Surrogate-model predictions for known or invented materials (not simulated directly).

ML-r2SCAN+rVV10 run on glassy HfO2-Al2O3-CaO-SrO (18.6 mol% CaO, 16.3 mol% Al2O3 and 4.7 mol% SrO, balance HfO2) (remark: a learned potential made the glass) finished: elastic modulus = 126 GPa
ML-r2SCAN+rVV10 with HSE06 band edges run on body-centered cubic Li(100) contact on tetragonal Sr2TiO4(001) (remark: this method failed a lab check) finished: n-type SBH = 0.05 eV
ML-DFT-r2SCAN run on Nb5Cr4Al [P4/mmm] finished: plasma frequency = 3.91 eV
ML-DFT-HSE06 run on LaInO3 [P21/m] finished: electronic dielectric constant = 3.72
ML-r2SCAN+rVV10 run on VN(100)/1L-WSi2N4 finished: unrelaxed work of adhesion = 0.43 J/m²
ML-DFT-r2SCAN run on Rh3Cd [Cmmm], (010) face finished: vacuum work function = 4.22 eV
ML-DFT-r2SCAN run on FeCoGa4 [I4/mmm], (105) face finished: vacuum work function = 4.43 eV
ML-DFT-HSE06 run on K5Fe8Te10 [P3m1] finished: predicted VBM–CBM gap = 1.21 eV
ML-r2SCAN+rVV10 run on Rb2CuAuTe2 [C2/m] finished: effective mass of electrons = 0.36 m₀
ML-r2SCAN+rVV10 run on ordered ZnTe0.5Se0.5 [Cm] finished: formation energy from the elements = -0.66 eV/atom
ML-r2SCAN+rVV10 with HSE06 band edges run on face-centered cubic Au(111) contact on cubic BP(110) (remark: this method failed a lab check) finished: n-type SBH = 1.24 eV
ML-r2SCAN+rVV10 run on R-3m RbLuO2(0001) on Im-3m Ta(110) (remark: this method failed a lab check) finished: interface separation energy = 0.43 J/m²
ML-DFT-HSE06 run on Be15FeO16 [Cm] finished: electronic dielectric constant = 3.05
ML-HSE06 + SOC run on InxGa1−xAs (x = 0.1875)/In0.4375Al0.125Ga0.4375P heterojunction, (001) orientation, at the in-plane lattice constant of Si0.3125Ge0.6875 (remark: this method failed a lab check) finished: valence-band offset (In0.1875Ga0.8125As minus In0.4375Al0.125Ga0.4375P) = 0.65 eV
ML-DFT-r2SCAN run on Hf2Ta14TiAg2 [Fmmm] finished: predicted VBM–CBM gap = 0.00 eV
ML-DFT-r2SCAN run on ScTc4As2 [P42/mnm] finished: predicted VBM–CBM gap = 0.00 eV